Machine-learning estimates, not calculations

formula  method  remark  work of separation (WoS) [J/m^2]
film of cubic Na3OCl(100) on trigonal HfS2(0001)  ML-r2SCAN+rVV10  -  0.5
film of cubic LaMg(100) on tetragonal AlGaAs2(001) [zincblende (100)]  ML-r2SCAN+rVV10  this method failed a lab check: work of separation  2.5